| crystal | symmetry | case | theory | remark | (0/-) charge transition level above the VBM [eV] |
|---|---|---|---|---|---|
| ordered Mg0.2Zn0.8S | P3m1 | phosphorus on the sulfur site | ML-r2SCAN with HSE06 band edges | further charges may be stable | 1.04 |